stannite SnCoAg₂S₄, Ag diffusion via vacancies, ion charge: 1, path: the easiest
functional: ML-HSE06 on a learned potential's paths
diffusion barrier: 0.55 eV

Bi2SrO4 (space group Pnma), Bi migration by the vacancy mechanism, charge: 2, path: the easiest
functional: ML-r²SCAN+U on a learned potential's paths
diffusion barrier: 1.18 eV

ZnSe (space group No. 216), interstitial Zn diffusion, ion charge: 2, path: the easiest
functional: ML-HSE06 on a learned potential's paths
diffusion barrier: 0.58 eV

TaSr₅N₅ (space group No. 57), interstitial Sr diffusion, ion charge: 2, path: the easiest
functional: ML-r²SCAN on a learned potential's paths
diffusion barrier: 0.36 eV

TaTmO₄ (space group No. 15), Tm diffusion via vacancies, ion charge: 3, path: the easiest
functional: ML-r²SCAN on a learned potential's paths
diffusion barrier: 3.26 eV

BaSr₂O₆ (space group No. 166), Sr diffusion via vacancies, ion charge: 3, path: the easiest
functional: ML-HSE06 on a learned potential's paths
diffusion barrier: 1.26 eV

ZrBe₆O₈ (space group No. 225), O diffusion via vacancies, ion charge: -2, path: the easiest
functional: ML-r²SCAN on a learned potential's paths
diffusion barrier: 1.32 eV

NbCrSr₂S₆ (space group No. 12), interstitial Sr diffusion, ion charge: 2, path: the easiest
functional: ML-r²SCAN on a learned potential's paths
diffusion barrier: 1.02 eV

Ge₆V₅O (space group No. 12), interstitial O diffusion, path: the easiest
functional: ML-r²SCAN on a learned potential's paths
diffusion barrier: 0.83 eV

Mn₃Ba₄O₁₀ (space group No. 64), O diffusion via vacancies, ion charge: -2, path: the easiest
functional: ML-r²SCAN+U on a learned potential's paths
diffusion barrier: 0.62 eV

YGaS3 (space group P21), Y migration by the interstitial mechanism, charge: 3, path: the easiest
functional: ML-HSE06 on a learned potential's paths
diffusion barrier: 1.41 eV

WO3 (space group P21/c), O migration by the vacancy mechanism, charge: -2, path: the easiest
functional: ML-r²SCAN on a learned potential's paths
diffusion barrier: 0.80 eV